compound & space group & case & theory & remark & result \\
\hline
B12 Mg2 Na2 O21 & C2/c, no. 15 & V_O⁰, O-rich & ML-DFT (r2SCAN) & - & ΔE_f 5.9 eV \\
Ir1 Sn2 & Fm-3m, no. 225 & Ir–Sn exchange defect, charge: 0 & ML-DFT (r2SCAN) & - & antisite pair formation energy (nearby sites) 2.8 eV \\
amorphous Ni69P5Y26 alloy & - & - & ML-DFT (r2SCAN) & a learned potential made the glass; the modulus is about 15% above a fully relaxed glass's & elastic modulus (E) 84 GPa \\
Ta2Se/1L-GaS contact & - & - & ML-r2SCAN+rVV10 & - & unrelaxed interfacial cleavage energy 0.3 J m-2 \\
KInAs4 & Fdd2 & (110) surface & ML-r2SCAN+rVV10 & - & E_surf 0.5 J m-2 \\
monolayer MoTe2 on Ni(111) & - & - & ML-r2SCAN+rVV10 & - & unrelaxed interfacial cleavage energy 1.4 J m-2 \\
GdLiSi & P213 & - & ML-DFT (r2SCAN) & - & G 39 GPa \\
Ga1 O6 Sc1 W1 & P-31c, no. 163 & V_O & ML-hybrid DFT (HSE06) & further charges may be stable & trap level E_t − E_v (0/+) 3.7 eV \\
amorphous Al15Co79Nb6 alloy & - & - & ML-DFT (r2SCAN) & a learned potential made the glass; the modulus is about 15% above a fully relaxed glass's & elastic modulus (E) 155 GPa \\
bcc W(110)/orthorhombic PtGeSe(010) & - & - & ML-r2SCAN+rVV10 with HSE06 band edges & this method failed a lab check & n-type SBH 0.2 eV \\
Au2 Ga2 S3 Se1 & C2, no. 5 & - & ML-DFT (r2SCAN) & - & predicted band-gap energy 1.8 eV \\
F1 H7 K2 O4 Sr3 & P-1, no. 2 & - & ML-DFT (r2SCAN) & - & hole effective mass 10 m0 \\